# Approximate values from a learned model for real and hypothetical materials

[ML-r²SCAN with hybrid band edges] GaN channel with a Hf0.7In0.3O1.85 dielectric (remark: a learned potential made the glass; this method failed a lab check): conduction band offset (Hf0.7In0.3O1.85 minus GaN) = 0.5 eV
[ML-r²SCAN with hybrid band edges] amorphous P0.7Si0.3O2.35 on GaN (remark: a learned potential made the glass; this method failed a lab check): conduction band offset (P0.7Si0.3O2.35 minus GaN) = 4.7 eV
[ML-r²SCAN with hybrid band edges] GaAs channel with an In0.9Hf0.1O1.55 dielectric (remark: a learned potential made the glass; this method failed a lab check): conduction band offset (In0.9Hf0.1O1.55 minus GaAs) = -1.1 eV
[ML-r²SCAN with hybrid band edges] single-layer MoS2 channel with a LaTaO4 dielectric (remark: a learned potential made the glass; this method failed a lab check): conduction band offset (LaTaO4 minus MoS2) = 2.7 eV
[ML-r²SCAN with hybrid band edges] Ge7Sn channel with a Tm2O3 dielectric (remark: a learned potential made the glass; this method failed a lab check; 4f levels left out): conduction band offset (Tm2O3 minus Ge7Sn) = 3.0 eV
[ML-r²SCAN with hybrid band edges] amorphous Zr0.9Bi0.1O1.42N0.35 on monolayer WS2 (remark: a learned potential made the glass; this method failed a lab check): conduction band offset (Zr0.9Bi0.1O1.42N0.35 minus WS2) = 1.2 eV
[ML-r²SCAN with hybrid band edges] GaN channel with a Sc0.8Er0.2O1.5 dielectric (remark: a learned potential made the glass; this method failed a lab check; 4f levels left out): conduction band offset (Sc0.8Er0.2O1.5 minus GaN) = 1.6 eV
[ML-r²SCAN with hybrid band edges] single-layer MoS2 channel with a Tb0.8Y0.2O1.5 dielectric (remark: a learned potential made the glass; this method failed a lab check; 4f levels left out): conduction band offset (Tb0.8Y0.2O1.5 minus MoS2) = 3.3 eV
[ML-r²SCAN with hybrid band edges] single-layer WSe2 channel with an InRhO3 dielectric (remark: a learned potential made the glass; this method failed a lab check): conduction band offset (InRhO3 minus WSe2) = -0.6 eV
[ML-r²SCAN with hybrid band edges] amorphous Ir0.9Ca0.1O1.9 on Si (remark: a learned potential made the glass; this method failed a lab check): conduction band offset (Ir0.9Ca0.1O1.9 minus Si) = 0.8 eV
[ML-r²SCAN with hybrid band edges] single-layer MoTe2 channel with a HfxZr1−xO2 (x = 0.8) dielectric (remark: a learned potential made the glass; this method failed a lab check): conduction band offset (Hf0.8Zr0.2O2 minus MoTe2) = 1.7 eV
[ML-r²SCAN with hybrid band edges] 4H-SiC channel with a Ta0.8In0.2O1.5 dielectric (remark: a learned potential made the glass; this method failed a lab check): conduction band offset (Ta0.8In0.2O1.5 minus 4H-SiC) = 0.0 eV
[ML-r²SCAN with hybrid band edges] 4H-SiC channel with a Ca0.6La0.4O1.2 dielectric (remark: a learned potential made the glass; this method failed a lab check): conduction band offset (Ca0.6La0.4O1.2 minus 4H-SiC) = -0.4 eV
[ML-r²SCAN with hybrid band edges] single-layer WSe2 channel with an AlTaO4 dielectric (remark: a learned potential made the glass; this method failed a lab check): conduction band offset (AlTaO4 minus WSe2) = 0.7 eV
[ML-r²SCAN with hybrid band edges] InAs channel with a Ga0.8Sr0.2O1.4 dielectric (remark: a learned potential made the glass; this method failed a lab check): conduction band offset (Ga0.8Sr0.2O1.4 minus InAs) = 1.8 eV
[ML-r²SCAN with hybrid band edges] 4H-SiC channel with a Sc0.7Ga0.3O1.5 dielectric (remark: a learned potential made the glass; this method failed a lab check): conduction band offset (Sc0.7Ga0.3O1.5 minus 4H-SiC) = 0.4 eV